Machine-learning estimates, not calculations

We ran surrogate HSE06 hybrid DFT on F on O's site next to interstitial Na in monoclinic ZrO2 (P21/c) (remark: shallow levels aren't counted) and found that its (0/+2) CTL above the VBM is 4.81 eV.
We ran ML-estimated HSE06 hybrid DFT on Kᵢ–W_Hf in baddeleyite-type HfO₂ and found that its binding energy for W_Hf[-1] + Kᵢ[-1] ⇌ (W_Hf-Kᵢ)[-2] (> 0 is attractive) is 1.29 eV.
When Nb_Ga–N_Sb in Ga1 Sb1 is calculated with estimated HSE06 hybrid DFT, the binding energy for Fermi level at the valence band maximum (> 0 is attractive) is 0.4 eV.
We ran ML-r2SCAN meta-GGA on Nbᵢ diffusion in rhombohedral Al1 La1 O3 (R3̄c) (rhombohedral, q=+3) and found that its migration barrier is 1.82 eV.
We ran ML-HSE06 hybrid DFT on Zn_Al–Be_Al in alpha-Al₂O₃ (remark: shallow levels aren't counted) and found that its (0/+1) CTL below the CBM is 7.35 eV.
When Y_Ga–Sn_Ga in Ga1 N1 is calculated with estimated HSE06 hybrid DFT, the binding energy for Sn_Ga[+1] + Y_Ga[0] ⇌ (Sn_Ga-Y_Ga)[+1] (> 0 is attractive) is -0.03 eV.
We ran ML-r2SCAN meta-GGA on Moᵢ diffusion in tetragonal Hf1 O4 Si1 (I4₁/amd) (zircon-type, q=+4) and found that its migration barrier is 1.09 eV.
When Ni_Zn–In_Zn in Se1 Zn1 is calculated with surrogate HSE06 hybrid DFT (remark: shallow levels aren't counted), the (0/+1) CTL above the VBM is 1.51 eV.
When Liᵢ–Crᵢ in alpha-quartz SiO₂ (P3₂21) is calculated with estimated HSE06 hybrid DFT, the binding energy for Crᵢ[-1] + Liᵢ[+1] ⇌ (Crᵢ-Liᵢ)[0] (> 0 is attractive) is 2.02 eV.
When Niᵢ–Cuᵢ in zincblende SiGe (an ordered alloy) is calculated with surrogate HSE06 hybrid DFT (remark: shallow levels aren't counted), the (-1/+1) CTL above the VBM is 0.93 eV.
When La_Zn–La_Zn in O1 Zn1 is calculated with estimated HSE06 hybrid DFT, the binding energy for La_Zn[+1] + La_Zn[+1] ⇌ (La_Zn-La_Zn)[+2] (> 0 is attractive) is -0.38 eV.
We ran estimated r2SCAN meta-GGA on Tiᵢ diffusion in Cd1 Te1 (q=+2) and found that its migration barrier is 1.01 eV.
We ran ML-predicted HSE06 hybrid DFT on N_O–K_Hf in monoclinic Hf1 O4 Zr1 (Pc) (an ordered alloy) and found that its binding energy for K_Hf[-3] + N_O[+1] ⇌ (K_Hf-N_O)[-2] (> 0 is attractive) is 1.37 eV.
We ran surrogate HSE06 hybrid DFT on Lu on Ga's site next to Nb on Ga's site in zinc-blende GaAs (F-43m) and found that its binding energy for Lu_Ga[0] + Nb_Ga[+1] ⇌ (Lu_Ga-Nb_Ga)[+1] (> 0 is attractive) is 0.09 eV.
When In on Ga's site next to Mo on Ga's site in β-Ga2O3 (C2/m) is calculated with ML-HSE06 hybrid DFT, the binding energy for In_Ga[0] + Mo_Ga[+2] ⇌ (In_Ga-Mo_Ga)[+2] (> 0 is attractive) is -0.03 eV.
We ran ML-estimated HSE06 hybrid DFT on W_Y–Si_Y in cubic Y₂O₃ and found that its binding energy for Fermi level in the middle of the gap (> 0 is attractive) is 0.53 eV.
We ran ML-estimated HSE06 hybrid DFT on Sr_In–N_P in In1 P1 and found that its binding energy for neutral defects (> 0 is attractive) is 0.64 eV.
When Mo_In–Al_In in bixbyite In₂O₃ is calculated with ML-estimated HSE06 hybrid DFT (remark: shallow levels aren't counted), the (+2/+3) CTL below the CBM is 0.91 eV.
We ran ML-r2SCAN meta-GGA on Crᵢ diffusion in orthorhombic F3 Y1 (Pnma) (orthorhombic, q=+3) and found that its migration barrier is 1.82 eV.
When Alᵢ–W_Al in Al1 N1 is calculated with ML-HSE06 hybrid DFT, the binding energy for Fermi level at the conduction band minimum (> 0 is attractive) is 3.15 eV.
We ran estimated HSE06 hybrid DFT on Cᵢ–Sc_Si in Si and found that its binding energy for Sc_Si[-1] + Cᵢ[+1] ⇌ (Sc_Si-Cᵢ)[0] (> 0 is attractive) is 1.42 eV.
We ran surrogate HSE06 hybrid DFT on vacancy-assisted diffusion of substitutional O on P sites in Ga1 P1 (q=-2) and found that its migration barrier is 2.73 eV.
When Sc_Ti–Be_Ti in rutile TiO₂ is calculated with surrogate HSE06 hybrid DFT, the binding energy for Fermi level in the middle of the gap (> 0 is attractive) is -0.05 eV.
We ran estimated HSE06 hybrid DFT on Oᵢ–Lu_In in monoclinic Ga1 In1 O4 Zn1 (P2/m) (an ordered alloy) (remark: shallow levels aren't counted) and found that its (-2/0) CTL above the VBM is 2.73 eV.
We ran ML-predicted HSE06 hybrid DFT on Siᵢ diffusion in cubic As1 B1 (F4̄3m) (zinc-blende, q=-2) and found that its migration barrier is 1.6 eV.
When Ta_Sn–Sc_Sn in rutile SnO₂ (P4₂/mnm) is calculated with surrogate HSE06 hybrid DFT, the binding energy for Fermi level at the conduction band minimum (> 0 is attractive) is 0.74 eV.
We ran estimated HSE06 hybrid DFT on Oᵢ–Te_Ge in Ge and found that its binding energy for neutral defects (> 0 is attractive) is 0.11 eV.
When Mg on Ti's site next to interstitial Fe in tetragonal SrTiO3 (I4/mcm) is calculated with ML-estimated HSE06 hybrid DFT, the binding energy for neutral defects (> 0 is attractive) is 3.93 eV.
We ran ML-estimated HSE06 hybrid DFT on Ti_Si–In_Zr in zircon-type ZrSiO₄ (remark: shallow levels aren't counted) and found that its (-1/0) CTL above the VBM is 0.56 eV.
We ran estimated HSE06 hybrid DFT on Coᵢ–O_N in h-BN and found that its binding energy for Fermi level in the middle of the gap (> 0 is attractive) is -1.32 eV.
When Nᵢ–Be_C in 4H-SiC (P6₃mc) is calculated with estimated HSE06 hybrid DFT, the binding energy for Be_C[-2] + Nᵢ[0] ⇌ (Be_C-Nᵢ)[-2] (> 0 is attractive) is 0.63 eV.
We ran surrogate r2SCAN meta-GGA on vacancy-assisted diffusion of substitutional Se on Te sites in Te1 Zn1 (q=0) and found that its migration barrier is 1.97 eV.